Crystal	Space group	Case	Functional	Defect formation energy E_form of a closely spaced antisite pair [eV]
CaNi5As3	Cmcm	As and Ni on each other's sites, charge: 0	ML-r2SCAN meta-GGA	2.6
MnS	F-43m	S and Mn on each other's sites, charge: 0	ML-r2SCAN meta-GGA	7.1
Sr2Pt3ZnLi4	P-4m2	Pt and Zn on each other's sites, charge: 0	ML-r2SCAN meta-GGA	0.8
Ni3B	Pnma	B and Ni on each other's sites, charge: 0	ML-r2SCAN meta-GGA	3.0
NiCuVO4	Imma	Cu and Ni on each other's sites, charge: 0	ML-r2SCAN meta-GGA	0.4
GdScAg	P-62m	Ag and Sc on each other's sites, charge: 0	ML-r2SCAN meta-GGA	1.1
La15ZnIr3Pt3Au	P1	Zn and Au on each other's sites, charge: 0	ML-r2SCAN meta-GGA	0.0
TiAl12	I4/mmm	Al and Ti on each other's sites, charge: 0	ML-r2SCAN meta-GGA	1.3
Co(OH)Cl	P63mc	Cl and Co on each other's sites, charge: 0	ML-r²SCAN+U	5.0
HfTe5	Cmcm	Te and Hf on each other's sites, charge: 0	ML-r²SCAN+rVV10	2.5
InNiO3	R-3c	In and Ni on each other's sites, charge: 0	ML-r²SCAN+U	1.5
Ga2SiH2PtS7	P21	Si and Pt on each other's sites, charge: 0	ML-r²SCAN+rVV10	2.8
C14H11NO	P-1	C and H on each other's sites, charge: 0	ML-r2SCAN meta-GGA	1.0
Sc3GaO6	P21/m	Ga and Sc on each other's sites, charge: 0	ML-r2SCAN meta-GGA	0.6
MgNi3C	Pm-3m	Mg and Ni on each other's sites, charge: 0	ML-r2SCAN meta-GGA	1.8
Ba2CaHg3O6	Fmmm	Ba and Ca on each other's sites, charge: 0	ML-r2SCAN meta-GGA	1.0
Ca6AgIn2	P42/mnm	Ag and Ca on each other's sites, charge: 0	ML-r2SCAN meta-GGA	1.2
BaMgGeS4	P21/m	S and Ge on each other's sites, charge: 0	ML-r2SCAN meta-GGA	4.7
Cu2CdGeSe4	I-42m	Cd and Cu on each other's sites, charge: 0	ML-r2SCAN meta-GGA	0.3
Zr2Ni2In	P4/mbm	In and Zr on each other's sites, charge: 0	ML-r2SCAN meta-GGA	2.0
GdLu2H3O3	Pnma	Gd and H on each other's sites, charge: 0	ML-r2SCAN meta-GGA	6.2
NiRu63	Fmm2	Ru and Ni on each other's sites, charge: 0	ML-r2SCAN meta-GGA	-0.2
ordered Al0.5Ga1.5Si2O7	C2/m	Si and Ga on each other's sites, charge: 0	ML-r2SCAN meta-GGA	1.3
VNi6Zn	P4/mmm	V and Ni on each other's sites, charge: 0	ML-r2SCAN meta-GGA	0.7
CoIn2S4	I-4	Co and In on each other's sites, charge: 0	ML-r2SCAN meta-GGA	0.7
Cu3Ir	Fm-3m	Ir and Cu on each other's sites, charge: 0	ML-r2SCAN meta-GGA	0.2
LaMgB3O7	Cmme	B and O on each other's sites, charge: 0	ML-r2SCAN meta-GGA	9.8
Pd2Si	Pnnm	Si and Pd on each other's sites, charge: 0	ML-r2SCAN meta-GGA	3.0
Zr4IrPt	P4/mcc	Ir and Pt on each other's sites, charge: 0	ML-r2SCAN meta-GGA	0.1
YNi2Pt3	P6/mmm	Pt and Ni on each other's sites, charge: 0	ML-r2SCAN meta-GGA	0.4
CoNiZnAl	F-43m	Al and Ni on each other's sites, charge: 0	ML-r2SCAN meta-GGA	1.2
ZnInGeN3	P21	In and Zn on each other's sites, charge: 0	ML-r2SCAN meta-GGA	0.2